Estimates, from a fitted model

Table. ML-estimated thermal conductivity κ [W m⁻¹ K⁻¹].
BeSiAs2 = 63
BaAl₂GeSe₆ = 0.69
MgSnCl₆ = 1.4
Nb₂PdS₆ = 13
LaCrSe₂O = 2.0
In₀.₁₆Pb₀.₈₄Se = 0.75
Tl₃SbS₂.₇Te₀.₃ = 0.34
CaSbClO₂ = 1.9
LiLaO2 = 2.9
Sc₀.₄₂Al₀.₅₈N = 11
manganese germanium diarsenide = 6.8
CaCo₁₀As₆ = 2.1
CdAl₂GeSe₆ = 1.0
AlVO₀.₀₅Fe₁.₉₅ = 23
Hf3Pd3Sb4 (I-43d) = 2.4
LiLa₀.₉₉Er₀.₀₁F₄ = 3.9